Machine-learning estimates, not calculations

According to surrogate r2SCAN+rVV10, Heusler Co2MnSn(100) on rock-salt NiO(100) (remark: this method failed a lab check: work of separation) has a work of separation of 2.63 J/m².

At the surrogate r2SCAN+rVV10 level, rhombohedral B13C2(0001) on Ruddlesden-Popper Ca3Ti2O7(110) (remark: this method failed a lab check: work of separation) shows a work of separation of 2.25 J/m².

According to surrogate r2SCAN+rVV10, hexagonal Pt2B(10-10) on hexagonal Ti2AlC(0001) has a work of separation of 5.43 J/m².

According to surrogate r2SCAN+rVV10, cubic Cu3NbS4(100) on orthorhombic FeP2(101) has a work of separation of 1.15 J/m².

According to surrogate r2SCAN+rVV10, P4/mmm MnIr(101) on R-3m PtTe(0001) has a work of separation of 1.69 J/m².

At the surrogate r2SCAN+rVV10 level, tetragonal TiGa3(001) on cubic Xe(111) (remark: this method failed a lab check: work of separation) shows a work of separation of 0.28 J/m².

According to surrogate r2SCAN+rVV10, cubic ScSb(100) on orthorhombic FeAl3Si2(001) has a work of separation of 1.81 J/m².

At the surrogate r2SCAN+rVV10 level, a Cu(111)/Al-ended Ta2AlC(0001) stack (remark: this method has passed no lab check, and failed one on pairs that react) shows a work of separation of 3.43 J/m².